Task: estimate the ML-r2SCAN result for HfAl₄InSnRh₇ in #2.
Answer: shear modulus 76 GPa

Task: estimate the ML-r2SCAN result for glassy SiO₂-TiO₂-P₂O₅-Na₂O (molar ratio 70.4:17.9:7.3:4.5) (remark: a learned potential made the glass).
Answer: ε(0) 5.47

Q: What does ML-r2SCAN give for Sr₃(PO₄)₂ in #64?
A: The average electron effective mass is 0.49 m_e.

Task: estimate the ML-r2SCAN+rVV10 result for glassy TaO₀.₅₆N₁.₃ (remark: a learned potential made the glass).
Answer: volumetric mass density 9.36 g cm⁻³

Q: What does ML-r2SCAN+rVV10 with HSE06 band edges give for a R3̄m SrZrN₂(101̄4)/Pnma neodymium orthoborate (101) junction (remark: 4f levels left out)?
A: The valence-band edge of the film above that of the substrate is 3.07 eV.

Q: What does ML-r2SCAN give for CaLa₂BiS₄ (calcium lanthanum bismuth sulfide) in #10?
A: The shear modulus is 29.9 GPa.

Task: estimate the ML-r2SCAN result for intermetallic PuRh₅ in #216.
Answer: formation energy -0.29 eV per atom

Task: estimate the ML-HSE06 with spin–orbit coupling result for the ZnTe₀.₁₂₅Se₀.₈₇₅–magnesium selenide heterointerface grown on GaP(001) (remark: this method failed a lab check).
Answer: conduction-band edge of the second layer above that of the first layer 0.00 eV